Values estimated by a neural network for real and hypothetical materials (not calculations).

[ML-r2SCAN meta-GGA] monoclinic WFe3Pd (space group P21/m, No. 11): ħω_p (max) = 3.4 eV